# Surrogate-model predictions for materials that may not exist (not calculations)

BaHfSiO5 (C2/c), O vacancy
functional: ML-DD-RSH-CAM
remark: further charges may be stable
transition level above valence band (+1/0): 6.17 eV

Mn3CrFe6F30 (P63cm, no. 185)
functional: ML-r2SCAN
remark: without LO-TO splitting
highest zone-center phonon frequency: 683 cm⁻¹